Formula; Symmetry; Method; Result
AlSi2P; R3m; ML-r2SCAN, of the electrons alone, at long wavelengths; index of refraction (n) 3.1
CaPt4Au8; I4/mmm; ML-r2SCAN; Q_LSP (−ε′/ε″) at 633 nm 0.3
La2NiBi; Pnma; ML-r2SCAN+rVV10; elastic stiffness constant C11 90 GPa
Ni6PtRh2; Cmmm; ML-PBEsol; total magnetic moment per atom 0.64 μB per atom
Sr12Sb5Ge2; C2/m; ML-r2SCAN+rVV10; formation energy with SOC -1.0 eV atom⁻¹
Na6NiO4; Cc; ML-r2SCAN+U; density-of-states mass of conduction electrons 5 mₑ
borane trimethylamine complex (C3H12BN); Cmc21; ML-r2SCAN + spin-orbit coupling; band gap E_g including spin-orbit coupling (r2SCAN) 6.6 eV
BaCu2Si; Pmmn; ML-r2SCAN; N(E_F) 0.31 per eV per atom